Predictions of a model fitted to DFT for known or invented materials:

ML-r2SCAN on a learned potential's paths run on O1 Ti6 in P-31c, V(O) migration, path: the easiest finished: migration energy ΔE_m = 2.61 eV
ML-HSE06 on a learned potential's paths run on Ac3 O6 Sc1 in R-3, V(O) migration, ion charge: -2, path: the easiest finished: migration energy ΔE_m = 0.68 eV
ML-r2SCAN+U on a learned potential's paths run on SmCrO4 in I4122, Sm migration by the vacancy mechanism, charge: 2, path: the easiest finished: migration energy ΔE_m = 2.35 eV
ML-r2SCAN on a learned potential's paths run on O15 Sr5 V4 in P-3c1, v(Sr) migration, ion charge: 2, path: the easiest finished: migration energy ΔE_m = 0.87 eV
ML-r2SCAN on a learned potential's paths run on Co3O in Pm-3m, Co migration by the interstitial mechanism, charge: 1, path: the easiest finished: migration energy ΔE_m = 0.64 eV
ML-r2SCAN on a learned potential's paths run on NbB2 in I41/amd, B migration by the interstitial mechanism, path: the easiest finished: migration energy ΔE_m = 0.39 eV
ML-r2SCAN+rVV10 on a learned potential's paths run on Si3Bi2P6 in R-3m, P migration by the vacancy mechanism, path: the easiest finished: migration energy ΔE_m = 0.87 eV
ML-r2SCAN on a learned potential's paths run on Ga2 Mg1 N4 Sn1 in I-42m, V(Mg) migration, ion charge: 2, path: the easiest finished: migration energy ΔE_m = 3.66 eV
ML-HSE06 on a learned potential's paths run on Mg3 N3 Sc1 in Ima2, V(N) migration, ion charge: -3, path: the easiest finished: migration energy ΔE_m = 1.79 eV
ML-r2SCAN on a learned potential's paths run on O2 Si1 in P42/mnm, migration of the oxygen interstitial, path: the easiest finished: migration energy ΔE_m = 0.41 eV
ML-r2SCAN+U on a learned potential's paths run on O6 Sb2 Zn1 in Pbcn, migration of the zinc interstitial, ion charge: 2, path: the easiest finished: migration energy ΔE_m = 1.30 eV
ML-r2SCAN+rVV10 on a learned potential's paths run on Bi2 Se3 in R-3m, migration of the selenium interstitial, path: the easiest finished: migration energy ΔE_m = 0.66 eV